Surrogate-model predictions

{"formula": "SiC", "case": "-2 state of W_Si with a neighbouring V_Si, 3C", "xc": "ML-HSE06", "migration enthalpy [eV]": 4.31}
{"formula": "baddeleyite-type HfO2", "case": "N_i interstitial beside a Sc atom occupying a Hf site", "xc": "ML-predicted HSE06", "remark": "shallow levels aren't counted", "0/-2 ionization level above the VBM [eV]": 2.9}
{"formula": "wurtzite ZnO", "sg": "P63mc", "case": "P on Zn's site next to Re on Zn's site", "xc": "surrogate HSE06", "remark": "shallow levels aren't counted", "+6/+5 thermodynamic level (from VBM) [eV]": 0.35}
{"formula": "wurtzite GaN", "case": "complex of a C_N substitution and I in place of one N atom", "xc": "ML-HSE06", "remark": "shallow levels aren't counted", "transition level below conduction band (+2/+1) [eV]": 3.02}
{"formula": "zinc-blende GaP", "case": "Ti_Ga substitutional defect directly beside the Na_i defect", "xc": "estimated HSE06", "remark": "shallow levels aren't counted", "E_C − ε(+1/0) [eV]": 0.83}
{"formula": "wurtzite AlN", "sg": "P63mc", "case": "Mn on Al's site next to interstitial H", "xc": "ML-HSE06", "binding energy (positive if they attract) (Mn_Al(-1) + H_i(+1) → Mn_Al–H_i(0)) [eV]": 1.31}
{"formula": "α-Al2O3", "case": "Ge_Al-K_i pair", "xc": "surrogate HSE06", "binding energy of the complex formed via Ge_Al(+1) + K_i(+1) → Ge_Al–K_i(+2) [eV]": -0.32}
{"formula": "zinc-blende ZnSe", "case": "Ti_Zn-F_i pair", "xc": "ML-estimated HSE06", "binding energy (positive if they attract) (Ti_Zn(+1) + F_i(-1) → Ti_Zn–F_i(0)) [eV]": 0.66}
{"formula": "Si2N2O", "sg": "Cmc21", "case": "single Na interstitial next to B at a site normally held by Si", "xc": "surrogate HSE06", "remark": "shallow levels aren't counted", "transition level above valence band (+1/0) [eV]": 0.48}
{"formula": "monoclinic ZrO2", "sg": "P21/c", "case": "Ta on Zr's site next to interstitial Fe", "xc": "estimated HSE06", "binding energy (positive if they attract) (Ta_Zr(+1) + Fe_i(+1) → Ta_Zr–Fe_i(+2)) [eV]": -0.15}
{"formula": "β-Ga2O3", "case": "Al on the Ga sublattice paired with B occupying one Ga site at nearest-neighbour distance", "xc": "estimated HSE06", "binding energy (positive if they attract) (Al_Ga(0) + B_Ga(+1) → Al_Ga–B_Ga(+1)) [eV]": 0.04}
{"formula": "alpha-quartz SiO2", "sg": "P3221", "case": "Y on Si's site next to interstitial O", "xc": "estimated HSE06", "binding energy (positive if they attract) (Y_Si(0) + O_i(0) → Y_Si–O_i(0)) [eV]": 1.9}
{"formula": "crystalline InGaZnO4, with Ga and Zn ordered in rows", "case": "complex of a potassium atom occupying an indium site and tin substituting for gallium", "xc": "ML-estimated HSE06", "binding energy, neutral complex from neutral partners [eV]": 2.48}
{"formula": "HfZrO4", "sg": "Pc", "case": "Al_Zr-Sr_Hf pair, an ordered alloy", "xc": "ML-estimated HSE06", "remark": "shallow levels aren't counted", "transition level above valence band (-1/-3) [eV]": 1.82}
{"formula": "TiO2", "sg": "P42/mnm", "case": "As migration by the interstitial mechanism, rutile, charge +3", "xc": "ML-r2SCAN", "hopping barrier for long-range diffusion [eV]": 1.11}
{"formula": "BN", "sg": "F-43m", "case": "iodine substituting for nitrogen paired with silicon substituting for nitrogen", "xc": "estimated HSE06", "remark": "shallow levels aren't counted", "transition level above valence band (+3/+2) [eV]": 0.57}